Estimates, from a fitted model

# ML-estimated Debye θ [K]
Co3In: 290
SnNiCu: 310
Cd4SmSb12: 190
EuB2Pb2: 200
Mg23Er6P: 300
ScSn2Pt2: 210
Se0.81Co0.19: 260
Gd0.33Ce0.67Ni3: 300